Surrogate-model predictions

formula	theory	remark	work of separation per unit area [J/m^2]
P2/c YTaO4(001) on I-42m Cu2ZnGeS4(001)	ML-r2SCAN+rVV10	-	0.9
P63/mmc AlTi4N3(0001) on P-3m1 CaMg2Sb2(10-11)	ML-r2SCAN+rVV10	this method failed a lab check: work of separation	2
SrHfO3(010) grown on BaTe3(001)	ML-r2SCAN+rVV10	-	0.5
Pnma CoB(110) on I4/mcm Cr5B3(112)	ML-r2SCAN+rVV10	-	5.7